# Values estimated by a neural network

Q: What does ML-r2SCAN+rVV10 shifted to the HSE06 gap give for tetragonal ZnMnGa₄O₈ in P4̄?
A: The refractive index perpendicular to the c axis at 589 nm is 1.84.

Q: What does ML-r2SCAN shifted to the HSE06 gap give for Zr2ON2 in I4/mmm?
A: The refractive index perpendicular to the c axis at 589 nm is 2.42.